ML estimates for real and hypothetical materials (not simulated directly):

Calculations on Ga5Bi3As4Se2S7 (R-3m, rhombohedral) with ML-r2SCAN yield a shear modulus of 18.7 GPa.

Calculations on La18Yb4Sn3Se6S12 (R-3m, rhombohedral) with ML-r2SCAN+rVV10 yield a shear modulus of 39.4 GPa.

Calculations on ordered Ba0.5Sr1.5AgSbSe (P-1, triclinic) with ML-r2SCAN+rVV10 yield a shear modulus of 25.7 GPa.

Calculations on BeNiO3 (P63/mmc) with ML-r2SCAN+U yield a shear modulus of 84 GPa.